Estimates for ideal, clean interfaces

1. body-centered cubic Nb (110) on a distorted antiperovskite Ca3AsN (100) substrate: ML-r²SCAN+rVV10 (remark: this method failed a lab check: work of separation) work of separation 1.48 J/m^2
2. AlB2-type YbSi2 (10-11) on a trigonal ZrSe2 (0001) substrate: ML-r²SCAN+rVV10 (remark: this method failed a lab check: work of separation) work of separation 0.66 J/m^2
3. tetragonal CoPt (001) on a tetragonal CdGeAs2 (110) substrate: ML-r²SCAN+rVV10 (remark: this method failed a lab check: work of separation) work of separation 2.87 J/m^2
4. Cu3Au-type VIr3 (110) on a cubic antiperovskite Ca3PN (110) substrate: ML-r²SCAN+rVV10 (remark: this method failed a lab check: work of separation) work of separation 2.66 J/m^2
5. Pm-3m PbTiO3(100) on R-3 BiI3(01-12): ML-r²SCAN+rVV10 work of separation 0.33 J/m^2
6. P213 PdGa(100) on P63mc MgTe(11-20): ML-r²SCAN+rVV10 (remark: this method failed a lab check: work of separation) work of separation 0.77 J/m^2
7. P-3m1 ZrTe2(0001) on Fm-3m CeO2(111): ML-r²SCAN+rVV10 (remark: this method failed a lab check: work of separation) work of separation 0.45 J/m^2
8. orthorhombic YGe3 (010) on a L12 ScRh3 (100) substrate: ML-r²SCAN+rVV10 work of separation 5.46 J/m^2
9. full-Heusler Co2FeSi (110) on an orthorhombic LaRh (001) substrate: ML-r²SCAN+rVV10 work of separation 2.98 J/m^2
10. cubic TiC (100) on a rhombohedral Zr3O (11-23) substrate: ML-r²SCAN+rVV10 work of separation 3.74 J/m^2
11. tetragonal Zr9S2 (001) on a CsCl-type TiTc (100) substrate: ML-r²SCAN+rVV10 work of separation 5.5 J/m^2
12. monoclinic Ni3Sn4 (100) on a t-ZrO2 (001) substrate: ML-r²SCAN+rVV10 (remark: this method failed a lab check: work of separation) work of separation 1.1 J/m^2
13. monoclinic MoO2 (10-1) on a tetragonal Ti3Ge (101) substrate: ML-r²SCAN+rVV10 work of separation 3.52 J/m^2
14. tetragonal ZrS (001) on a rhombohedral CrGeTe3 (0001) substrate: ML-r²SCAN+rVV10 (remark: this method failed a lab check: work of separation) work of separation 0.43 J/m^2
15. I4/mmm Pa(110) on C2/m NbSb2(10-1): ML-r²SCAN+rVV10 work of separation 2.46 J/m^2
16. orthorhombic AuSn4 (001) on a hexagonal CuS (0001) substrate: ML-r²SCAN+rVV10 work of separation 1.05 J/m^2